Surrogate-model predictions

At the ML-r2SCAN+rVV10 level, a film of Rh<sub>2</sub>P (111) on CrSBr (001) (remark: this method failed a lab check: work of separation) shows a work of separation (WoS) of 0.45 J/m2.